A fitted model's guesses (not calculations)

ML-r²SCAN gives Ba2Hf3Sn4 (space group C2/m) a N(E_F) including spin-orbit coupling of 0.47 per eV per atom. ML-r²SCAN with HSE06 band edges gives La on Ca's site in Ba2CaTeO6 (space group Fm-3m) (in the growth that favours it most) (remark: further charges may be stable) a ΔE_f(q = -1) with the Fermi energy at the VBM of 6.2 eV. ML-r²SCAN+rVV10 gives the I4/mmm VNi₃(112)/P4/nmm LaOF(100) interface an interface dipole potential of 3.0 eV. ML-r²SCAN+U gives Li₂NiSn₂O₆ (space group Cmce) a fractional change in magnetic moment per fractional change in volume of 0.0. ML-r²SCAN+rVV10 predicts that Cs₂Am₂Rb₂S (space group I4/mmm) has a solar absorptivity of the opaque material of 67 %. ML-r²SCAN+rVV10 and r²SCAN gives BaMgSe₄ (space group P4̄2₁m) a max. longitudinal piezo voltage constant g of 37 mV m/N. ML-r²SCAN+rVV10 gives Fm-3m BaO(100) on Pnma LaBO3(101) an interface dipole potential of -0.7 eV. ML-r²SCAN predicts that Sr₂Pt₃O₈ (space group R3̄m) has a F_vib including zero-point energy at 50 K of 67 meV per atom. ML-r²SCAN gives SrPt2Zn3 (space group P6/mmm) a C12 of 78 GPa. ML-r²SCAN with spin–orbit coupling predicts that AgAl₂AsS₂ (space group I4̄m2) has a spin splitting of the valence band of 0.2 meV. ML-r²SCAN+rVV10 gives K₂LiNpCl₆ (space group Fm3̄m) a magnetisation μ_0M of 0.18 T. ML-r²SCAN+rVV10 gives Rb₂GdLaS₄ (space group P3̄m1) an energy separation to the next valence band of the same spin of 0.00 eV. ML-r²SCAN with spin–orbit coupling predicts that In₂CaS₄ (space group Cmcm) has a spin splitting of the valence band of 0.0 meV. ML-r²SCAN shifted to the HSE06 gap predicts that Rb2Pa3Te6O24F7 (space group P-3m1) has a lowest photon energy with direct absorption coefficient α_dir ≥ 1 μm⁻¹ of 4.4 eV. ML-DD-r²SCANH with spin-orbit coupling gives LaNbO₄ (space group Pna2₁) an E_g^dir − E_g (DD-r2SCANH) of 0.03 eV. ML-r²SCAN predicts that SrSePd₈B₂ (space group P6/mmm) has an energy of the lowest-lying plasmon of 12 eV.